# Estimates from a network trained on simulations for materials that may not exist

ML-r2SCAN+U run on CoCr2O4 (Cmcm, no. 63), temp. 300 K finished: isotope-pure lattice thermal conductivity (LTC) = 24.7 W/(m·K)
ML-r2SCAN run on amorphous SiO2/HfO2 stack with an oxide layer whose cations are 75% silver and 25% samarium (remark: a learned potential made the glass; this method failed a lab check; the HfO2 is largely crystalline) finished: gate threshold voltage shift = -0.882 V
ML-r2SCAN+rVV10 run on P-6m2 NbN(10-10) on P-3m1 CaMg2N2(0001) (remark: this method failed a lab check) finished: work of interfacial separation = 1.42 J/m^2
ML-HSE06 run on (10-11) Ge3I8Mn surface (R-3m, no. 166), from the bulk band edges finished: VBM depth below vacuum = 6.36 eV
ML-r2SCAN+rVV10 run on ZnHg2S3 (R-3) finished: mh = 0.83 m_0
ML-r2SCAN run on amorphous SiO2/HfO2 stack with an oxide layer whose cations are 75% calcium and 25% lithium (remark: a learned potential made the glass; this method failed a lab check; the HfO2 is largely crystalline) finished: gate threshold voltage shift = -0.874 V
ML-HSE06+SOC run on Si0.5625Ge0.3125Sn0.125–Ge0.9375Sn0.0625 heterointerface, strained to Si (110) (remark: this method failed a lab check) finished: valence band offset Ev(Si0.5625Ge0.3125Sn0.125) − Ev(Ge0.9375Sn0.0625) = -0.44 eV
ML-r2SCAN+rVV10 run on InSiTe3(0001) with a Sb2Te3(0001) overlayer (remark: this method failed a lab check) finished: work of interfacial separation = 0.27 J/m^2
ML-r2SCAN+rVV10 run on (10-14) Ag3Bi4CsSe8 surface (R-3c, no. 167) finished: surface energy σ = 0.44 J/m^2
ML-r2SCAN run on Mn3O (P312) (remark: without LO-TO splitting) finished: maximum zone-center phonon frequency (no LO-TO splitting) = 443 cm⁻¹
ML-r2SCAN run on Hf2ZrGe2 (C2/m) finished: bulk resistivity at room temperature = 49 μΩ cm
ML-HSE06+SOC run on GaAs0.75Sb0.25/Al0.6875Ga0.3125As on GaAs(110) (remark: this method failed a lab check) finished: valence band offset Ev(GaAs0.75Sb0.25) − Ev(Al0.6875Ga0.3125As) = 0.81 eV